Estimated by a model fitted to DFT

| Compound | Functional | Remark | Work of separation [J/m²] |
|---|---|---|---|
| fcc Pb(110) on an orthorhombic Ag₂GeS₃(100) substrate | ML-estimated r²SCAN+rVV10 | this method failed a lab check: work of separation | 0.5 |
| Pm-3m HoTl(100) on I4/mmm MoSi2(001) | ML-estimated r²SCAN+rVV10 | - | 3.5 |
| tetragonal Sn(100) on a rhombohedral InF₃(01-12) substrate | ML-estimated r²SCAN+rVV10 | this method failed a lab check: work of separation | 0.7 |
| orthorhombic Zr₂Se(010) on a β-W(111) substrate | ML-estimated r²SCAN+rVV10 | - | 4.2 |
| Ag(001)/Sn-terminated Ti₂SnC(0001) (211 MAX structure) stack | ML-estimated r²SCAN+rVV10 | this method has passed no lab check, and failed one on pairs that react | 1.9 |
| cubic PtSn₂(111) on a rhombohedral InSe(0001) substrate | ML-estimated r²SCAN+rVV10 | this method failed a lab check: work of separation | 0.3 |
| fcc Pt(111) on an α-Ti₃AlC₂(0001) substrate | ML-estimated r²SCAN+rVV10 | - | 6 |
| Pm-3m TmAu(111) on F-43m ZnTe(111)B | ML-estimated r²SCAN+rVV10 | this method failed a lab check: work of separation | 1.7 |